Estimates from a network trained on simulations for possibly hypothetical materials (not first-principles results):

ML-r2SCAN with spin–orbit coupling run on BaYAlS4 (P1) finished: r2SCAN band gap with spin-orbit coupling = 2.64 eV
ML-r2SCAN with spin–orbit coupling run on monoclinic C6H24F6P2O2Sn (C2/m, monoclinic) finished: r2SCAN band gap with spin-orbit coupling = 5.95 eV
ML-r2SCAN with spin–orbit coupling run on CdTcO4Br (C2/m) finished: r2SCAN band gap with spin-orbit coupling = 1.91 eV
ML-r2SCAN with spin–orbit coupling run on orthorhombic SrC2 (Immm, orthorhombic) finished: r2SCAN band gap with spin-orbit coupling = 2.47 eV
ML-r2SCAN with spin–orbit coupling run on triclinic Sn(ReO4)(OH) (P-1, triclinic) finished: r2SCAN band gap with spin-orbit coupling = 3.00 eV
ML-r2SCAN with spin–orbit coupling run on cubic Cs3SbO3 (P213, cubic) finished: r2SCAN band gap with spin-orbit coupling = 3.52 eV
ML-r2SCAN with spin–orbit coupling run on triclinic C30H28N2S16 (P-1, triclinic) finished: r2SCAN band gap with spin-orbit coupling = 0.63 eV
ML-r2SCAN with spin–orbit coupling run on orthorhombic Ba6Ca5Al3HgO12F9 (Fmmm, orthorhombic) finished: r2SCAN band gap with spin-orbit coupling = 3.05 eV